Surrogate-model predictions for possibly hypothetical materials (not calculations):

When a-In0.29Sb0.36Te0.09Se0.26 is calculated with ML-r2SCAN meta-GGA (remark: a learned potential made the glass), the dielectric constant κ (static) is 34.8.